Output of a DFT surrogate for possibly hypothetical materials:

ML-DFT (r2SCAN) run on Sc4Co2Ru (R-3m, #166) finished: B0 = 91 GPa
ML-r2SCAN with HSE06 band edges run on MgZn2GaN3 (Cm, #8), v_Mg, in the growth limit that most favours this defect (remark: further charges may be stable) finished: defect formation energy with EF halfway between the VBM and CBM = 3.7 eV
ML-DFT (r2SCAN) run on RuZn3 contact to AlSb(001) finished: interfacial energy = 0.8 J/m2
ML-DFT (r2SCAN) run on Sn (Fd-3m, #227), dilute La impurity finished: enthalpy of dissolution of the solute from its elemental form = -0.4 eV